compound & space group & functional & σ$_{abs}$/V for a small spherical nanoparticle in water at λ = 400–700 nm [μm²/μm³] \\
\hline
orthorhombic Sn$_{2}$AlGa$_{2}$CrSc$_{3}$ & Amm2 & ML-r²SCAN & 12.1 \\
orthorhombic YTa$_{3}$Co$_{3}$Si$_{2}$Ni & Imma & ML-r²SCAN & 11.6 \\
tetragonal SrCo$_{2}$Ga$_{2}$ intermetallic & I4/mmm & ML-r²SCAN & 19.7 \\
tetragonal Cu$_{4}$ScAl intermetallic & P4/mmm & ML-r²SCAN & 18.2 \\
monoclinic Zr$_{2}$PdSn intermetallic & P2$_{1}$/m & ML-r²SCAN & 16.5 \\
tetragonal CuBaBF & P4/nmm & ML-r²SCAN & 25.8 \\
tetragonal Ru$_{7}$Fe$_{3}$HfY$_{14}$Se$_{7}$ & P4/mmm & ML-r²SCAN & 15.4 \\
monoclinic BaMg$_{3}$Sb$_{4}$Pb$_{4}$Au$_{8}$ & P2$_{1}$/m & ML-r2SCAN+rVV10 & 14.1 \\
tetragonal calcium ruthenium indium boride Ca$_{2}$Ru$_{5}$InB$_{2}$ & P4/mbm & ML-r²SCAN & 18.5 \\
YZr2Cu & Immm & ML-r²SCAN & 15.9 \\
tetragonal Sc$_{5}$NiZn$_{4}$ intermetallic & P4/mmm & ML-r²SCAN & 17.9 \\
ZrYSi2 & Immm & ML-r²SCAN & 13.7 \\